According to ML-r2SCAN+rVV10 with HSE06 band edges, phosphorus-site oxygen in CaGe2P2 (P42mc) (remark: further charges may be stable) has an E(0/-1) - E_VBM of 0.52 eV.
At the ML-r2SCAN with HSE06 band edges level, barium-site potassium in BaGeF6 (R-3m) (remark: further charges may be stable) shows an E(0/-1) - E_VBM of 1.96 eV.
According to ML-DFT-HSE06, hafnium-site tantalum in Hf3N4 (I-43d) (remark: further charges may be stable) has an E(0/-1) - E_VBM of 2.19 eV.
According to ML-r2SCAN+rVV10 with HSE06 band edges, phosphorus-site carbon in ordered InAs0.25P0.75 (Amm2) (remark: further charges may be stable) has an E(0/-1) - E_VBM of 0.02 eV.
At the ML-r2SCAN with HSE06 band edges level, gallium-site magnesium in ordered In0.5Ga0.5P (P-4m2) (remark: further charges may be stable) shows an E(0/-1) - E_VBM of 0.03 eV.
At the ML-DFT-HSE06 level, indium-site tin in InGaS3 (Cmc21) (remark: further charges may be stable) shows an E(0/-1) - E_VBM of 2.14 eV.
According to ML-DFT-HSE06, an oxygen vacancy defect in K3TlTiO2F4 (Cm) (remark: further charges may be stable) has an E(0/-1) - E_VBM of 3.63 eV.
At the ML-DFT-HSE06 level, phosphorus-site oxygen in Sr2CaP2 (Ibam) (remark: further charges may be stable) shows an E(0/-1) - E_VBM of 1.66 eV.
According to ML-r2SCAN+rVV10 with HSE06 band edges, arsenic-site silicon in CdAs2 (I4122) (remark: further charges may be stable) has an E(0/-1) - E_VBM of 0.11 eV.
At the ML-DFT-HSE06 level, silicon-site aluminum in Li2MgSi (P-43m) (remark: further charges may be stable) shows an E(0/-1) - E_VBM of 0.02 eV.
According to ML-r2SCAN+rVV10 with HSE06 band edges, tellurium-site nitrogen in Nb2SiTe4 (P21/c) (remark: further charges may be stable) has an E(0/-1) - E_VBM of 0.14 eV.
According to ML-r2SCAN with HSE06 band edges, an oxygen vacancy defect in MgPdUO6 (P312) (remark: further charges may be stable) has an E(0/-1) - E_VBM of 2.22 eV.
At the ML-r2SCAN with HSE06 band edges level, sulfur-site bromine in arsenopyrite (FeAsS) (remark: further charges may be stable) shows an E(0/-1) - E_VBM of 1.19 eV.
According to ML-DFT-HSE06, O on Cl's site in Cs5Nb2S4Cl9 (Immm) (remark: further charges may be stable) has an E(0/-1) - E_VBM of 1.12 eV.
At the ML-r2SCAN with HSE06 band edges level, N on O's site in La2CoGaO6 (R-3) (remark: further charges may be stable) shows an E(0/-1) - E_VBM of 2.06 eV.
At the ML-r2SCAN with HSE06 band edges level, Zn on C's site in C2H6O6Zn (P21/c) (remark: further charges may be stable) shows an E(0/-1) - E_VBM of 3.19 eV.
At the ML-r2SCAN with HSE06 band edges level, fluorine-site oxygen in NaSrCuF6 (P312) (remark: further charges may be stable) shows an E(0/-1) - E_VBM of 3.67 eV.
At the ML-DD-RSH-CAM level, a hydrogen interstitial in K2TeBr6 (P21/c) (remark: further charges may be stable) shows an E(0/-1) - E_VBM of 2.55 eV.
At the ML-r2SCAN with HSE06 band edges level, Si on Sb's site in TiCoSb (F-43m) (remark: further charges may be stable) shows an E(0/-1) - E_VBM of 0.06 eV.
At the ML-DFT-HSE06 level, silicon-site barium in Zn2SnSiAs4 (I-4) (remark: further charges may be stable) shows an E(0/-1) - E_VBM of 0.47 eV.
According to ML-DFT-HSE06, O on F's site in MgF2 (P42/mnm) (remark: further charges may be stable) has an E(0/-1) - E_VBM of 5.15 eV.
According to ML-DFT-HSE06, C on O's site in BaO2 (Pnma) (remark: further charges may be stable) has an E(0/-1) - E_VBM of 3.60 eV.
According to ML-DFT-HSE06, an oxygen vacancy defect in Y36Mo5SeO72 (P-1) (remark: further charges may be stable) has an E(0/-1) - E_VBM of 3.10 eV.
At the ML-DFT-HSE06 level, Cr on Sn's site in LuHf2Pt3Sn2Bi (I-4m2) (remark: further charges may be stable) shows an E(0/-1) - E_VBM of 0.24 eV.
At the ML-r2SCAN with HSE06 band edges level, N on O's site in CaSnO3 (Pnma) (remark: further charges may be stable) shows an E(0/-1) - E_VBM of 2.60 eV.
At the ML-DD-RSH-CAM level, aluminum-site magnesium in Al4CO4 (Cmc21) (remark: further charges may be stable) shows an E(0/-1) - E_VBM of 3.24 eV.
At the ML-r2SCAN with HSE06 band edges level, lanthanum-site cobalt in LaZnAsO (P4/nmm) (remark: further charges may be stable) shows an E(0/-1) - E_VBM of 0.16 eV.
At the ML-DD-RSH-CAM level, an oxygen vacancy defect in MgSiO3 (P21/c) (remark: further charges may be stable) shows an E(0/-1) - E_VBM of 8.60 eV.
At the ML-DFT-HSE06 level, magnesium-site tantalum in spinel Y2MgSe4 (remark: further charges may be stable) shows an E(0/-1) - E_VBM of 2.49 eV.
According to ML-r2SCAN+rVV10 with HSE06 band edges, Te on S's site in BS2 (P21/c) (remark: further charges may be stable) has an E(0/-1) - E_VBM of 3.05 eV.
According to ML-DFT-HSE06, oxygen-site nitrogen in Li3Zn2SbO6 (C2/m) (remark: further charges may be stable) has an E(0/-1) - E_VBM of 1.83 eV.
According to ML-r2SCAN with HSE06 band edges, a selenium vacancy defect in Sr2ZnHgSeS5 (Pnma) (remark: further charges may be stable) has an E(0/-1) - E_VBM of 1.63 eV.